Estimated by a model fitted to DFT

* PrCd(100) deposited on ZrS(001): surrogate r²SCAN+rVV10 work of separation 1.4 J/m²
* Rh(111) on LiTaO3(11−20) (lithium niobate structure): surrogate r²SCAN+rVV10 (remark: this method failed a lab check: a work of adhesion's change between two substrates) work of separation 1.3 J/m²
* Fm-3m Cu(111) on F-43m BP(111)B: surrogate r²SCAN+rVV10 (remark: this method failed a lab check: work of separation) work of separation 2 J/m²
* In₄Sn₃O₁₂(01-1) deposited on GaS(0001): surrogate r²SCAN+rVV10 work of separation 0.4 J/m²
* CaMoO₄(112) deposited on CaZnF₄(112): surrogate r²SCAN+rVV10 work of separation 1.1 J/m²
* NbRh₃(111) deposited on Mo₂C(010): surrogate r²SCAN+rVV10 work of separation 4.9 J/m²
* BaTe₃(100) deposited on AlAs(111)A: surrogate r²SCAN+rVV10 work of separation 0.9 J/m²
* Nb₂C(100) deposited on bcc W(110): surrogate r²SCAN+rVV10 work of separation 4 J/m²
* NdS₂(100) deposited on MgO(100): surrogate r²SCAN+rVV10 work of separation 0.6 J/m²
* R-3m Bi(0001) on Pm-3m HoHg(111): surrogate r²SCAN+rVV10 work of separation 1.8 J/m²
* ThN(100) deposited on YSe(100): surrogate r²SCAN+rVV10 work of separation 1 J/m²
* I4/mmm MoSi2(110) on Pmmn CuTe(001): surrogate r²SCAN+rVV10 work of separation 1.1 J/m²
* Fm-3m Mg2Ge(110) on I41/amd HfSiO4(101): surrogate r²SCAN+rVV10 work of separation 1.6 J/m²
* W(110) bonded to C54-type TiSi₂(010): surrogate r²SCAN+rVV10 (remark: this method has passed no lab check, and failed one on pairs that react) work of separation 4.4 J/m²
* Zr(10-11) deposited on cubic CdSe(100): surrogate r²SCAN+rVV10 (remark: this method failed a lab check: work of separation) work of separation 2.5 J/m²
* PrMg₂(110) deposited on TaN(10-10) (P-6m2): surrogate r²SCAN+rVV10 work of separation 2.5 J/m²
* Mo(100) deposited on CuGaSe₂(110): surrogate r²SCAN+rVV10 (remark: this method failed a lab check: work of separation) work of separation 2.6 J/m²
* Zr(0001) bonded to Sr₂TiO₄(001): surrogate r²SCAN+rVV10 (remark: this method failed a lab check: a work of adhesion's change between two substrates) work of separation 1.9 J/m²
* V₃Si(100) deposited on Ni(100): surrogate r²SCAN+rVV10 work of separation 5.3 J/m²
* Fddd TiSi2(111) on R-3m Bi(01-12): surrogate r²SCAN+rVV10 work of separation 0.9 J/m²
* Fm-3m Ni(111) on P-3m1 Nd2O3(0001): surrogate r²SCAN+rVV10 (remark: this method failed a lab check: work of separation) work of separation 1.5 J/m²
* Ba(110) bonded to HfSi₂(111): surrogate r²SCAN+rVV10 (remark: this method has passed no lab check, and failed one on pairs that react) work of separation 1.9 J/m²
* LaPb₃(100) deposited on ScB₂(10-11): surrogate r²SCAN+rVV10 work of separation 1.8 J/m²
* tetragonal YSi₂(001) deposited on AgLaOS(001): surrogate r²SCAN+rVV10 (remark: this method failed a lab check: work of separation) work of separation 2 J/m²
* PrB₆(111) deposited on SrMg₂As₂(0001): surrogate r²SCAN+rVV10 (remark: this method failed a lab check: work of separation) work of separation 0.8 J/m²
* P63/mmc Sr(10-10) on F-43m SiC(110): surrogate r²SCAN+rVV10 (remark: this method failed a lab check: work of separation) work of separation 2 J/m²
* PdCu₃(110) deposited on NiAs(10-10): surrogate r²SCAN+rVV10 work of separation 2.6 J/m²
* Ga₄GeO₈(001) deposited on hexagonal MoTe₂(0001): surrogate r²SCAN+rVV10 work of separation 0.4 J/m²
* LaRh(010) deposited on Rb₂S(110): surrogate r²SCAN+rVV10 (remark: this method failed a lab check: work of separation) work of separation 0.5 J/m²
* NbRh₃(100) deposited on CrB₄(100): surrogate r²SCAN+rVV10 work of separation 6 J/m²
* Lu₂WO₆(101) deposited on rhombohedral Ga₂O₃(01-12): surrogate r²SCAN+rVV10 work of separation 2.2 J/m²
* R-3m Bi4Se3(0001) on P63/mmc AlTi4N3(0001): surrogate r²SCAN+rVV10 work of separation 3.3 J/m²